compound; symmetry; case; functional; remark; result
YTaO8Te2; Cmce; (010) slab, from the bulk band edges; ML-r2SCAN; -; electron affinity 3.2 eV
RbGaSnF6; P3; -; ML-r2SCAN with spin–orbit coupling; -; valence spin splitting 1.4 meV
PtZnO3; R3c; -; ML-r2SCAN; -; highest polar longitudinal frequency 677 cm-1
Na2Ti2O5; C2/m; -; ML-r2SCAN; -; ionic permittivity 11
Mo5Co; C2/m; -; ML-r2SCAN; -; absorption of a small sphere in water (400 to 700 nm) 8.7 μm²/μm³
a-Hf0.8Lu0.2O1.552N0.232; -; -; ML-r2SCAN with HSE06's shift; "a learned potential made the glass; this method failed a lab check"; refractive index at 633 nm 2.16
Pt4RuNi5; Cmmm; -; ML-r2SCAN; -; width of hyperbolic range 0.00 eV
Pt3Sn8Ni3Ti3Mg2; Cm; -; ML-r2SCAN; -; lowest plasmon 15 eV